Estimated by a model fitted to DFT

When Ru(0001) on top of orthorhombic perovskite-structured SrHfO3(001) is calculated with ML-predicted r2SCAN+rVV10 (remark: this method failed a lab check: a work of adhesion's change between two substrates), the interface separation energy is 1.61 J/m^2. When TaSi2(10-10) on Ta(100) is calculated with ML-predicted r2SCAN+rVV10, the work of separation per unit area is 4.87 J/m^2. When TiGe2(010) on NbP(101) is calculated with ML-predicted r2SCAN+rVV10, the work of separation per unit area is 2.56 J/m^2. We ran ML-predicted r2SCAN+rVV10 on KTaO3(110) on SiC2N4(110) and found that its work of separation per unit area is 0.69 J/m^2. We ran ML-predicted r2SCAN+rVV10 on CuZn(110) on top of B-terminated aluminium diboride-structured MgB2(10−14) (remark: this method has passed no lab check, and failed one on pairs that react) and found that its interface separation energy is 2.1 J/m^2. We ran ML-predicted r2SCAN+rVV10 on P4/mbm Mo3B2(100) on Pnma Ni2Si(001) and found that its work of separation per unit area is 4.77 J/m^2. We ran ML-predicted r2SCAN+rVV10 on P63/mmc PtSn(10-10) on Pnma Cr3C2(100) and found that its work of separation per unit area is 2.69 J/m^2. We ran ML-predicted r2SCAN+rVV10 on PtSn2(110) on IrO2(100) and found that its work of separation per unit area is 1.95 J/m^2.